These calculated values have been blurred a little, so none is exact

## silicon, Al on Si's site next to Zn on Si's site
approximate HSE06 results
complex binding energy, Al_Si(-1) + Zn_Si(0) → Al_Si–Zn_Si(-1): 0.99 eV

## alpha-quartz SiO2, C on Si's site next to F on O's site
approximate HSE06 results
binding energy (positive if they attract) (Fermi level at the valence band's top): 1.57 eV